Estimated by a model fitted to DFT

| Crystal | Method | Work of separation (WoS) [J m-2] |
|---|---|---|
| Fm-3m Pd(111) on Pnma PtGe(011) | surrogate r²SCAN+rVV10 | 3.1 |